Approximate values from a learned model for materials that may not exist

Crystal	Space group	System	Method	Remark	Result
Li$_{2}$ZnGa$_{2}$S$_{5}$	Cm	T/K = 300	ML-r2SCAN	-	lattice thermal diffusivity 6.5 mm²/s
Au(001)/MgTiO$_{3}$(10$\bar{1}$4) (ilmenite type)	-	-	ML-r2SCAN+rVV10	this method failed a lab check	work of adhesion (lesser of the work of separation and twice the metal surface energy) 0.71 J m⁻²
Ba$_{3}$Te$_{2}$S	Pnma	-	ML-r2SCAN and r2SCAN+rVV10	-	double refraction 0.017
Ba$_{2}$SnVO$_{6}$	I4/mmm	-	ML-r2SCAN+U	-	m$_{e}$* (∥ ab) 4.3 m0